These calculated values have been blurred a little, so none is exact.

According to approximate r²SCAN, the free energy of segregation to grain boundaries for O in the Al matrix (T = 850 K) equals -0.09 eV.
For Ag in the Ir matrix (T = 850 K), the approximate r²SCAN free energy of segregation to grain boundaries is -0.6 eV.
Approximate PBE0 predicts the transition level above valence band (+1/0) for a scandium–germanium defect pair (Sc<sub>Zr</sub>–Ge<sub>Zr</sub>) in m-zirconium(IV) oxide (remark: the host may rearrange around Ge_Zr–Sc_Zr(+1)) to be about 0.6 eV.
In approximate r²SCAN, the binding energy (positive if they attract) (B_Mg(0) + Li_Mg(-1) → B_Mg–Li_Mg(-1)) associated with a lithium–boron defect pair (Li<sub>Mg</sub>–B<sub>Mg</sub>) in magnesium monoxide (MgO) is 0.1 eV.
Approximate r2SCAN with hybrid band edges electron barrier for the a-Ti<sub>0.8</sub>B<sub>0.2</sub>O<sub>1.38</sub>N<sub>0.35</sub>/GaN interface (remark: a learned potential made the glass; this method failed a lab check: barrier for electrons): 0.4 eV.
With exchange and correlation described by approximate r²SCAN, the migration barrier (in all three dimensions) for Ti migration by the vacancy mechanism in Rh (Fm-3m, fcc, on Rh's site, paired with a vacancy of Rh) is 1.7 eV.
The approximate r²SCAN partition energy (inside Si0.5Ge0.5 less inside Si) for Te substituting for Ge or Si at the Si<sub>0.5</sub>Ge<sub>0.5</sub>/Si(110) heterointerface (1.19×10¹⁴ atoms/cm²) (remark: the alloy is an ordered stand-in) is -0.01 eV.
For a vacancy–magnesium defect pair (V<sub>La</sub>–Mg<sub>Al</sub>) in rhombohedral lanthanum aluminium oxide (#167), we find the approximate HSE06 metastable transition level above valence band (-2/-3) to be 0.5 eV.
The approximate HSE06 value of the transition level above valence band (+1/0) for Al on Ge's site next to P on Ge's site in α-quartz GeO2 (P3121) is about 0.86 eV.
What does approximate r2SCAN+rVV10 with HSE06 band edges give for the electron barrier from the lower sheet into the upper of LaOCl on ScOBr? 0.6 eV.
Method: approximate HSE06; property: energy relative to the main interface site (in place of Ga, in the fourth atomic layer of GaSb); structure: InAs on (001) GaSb with Si substitution for Ga at the interface (1.33×10¹⁴ atoms/cm²); value: about 0.04 eV.
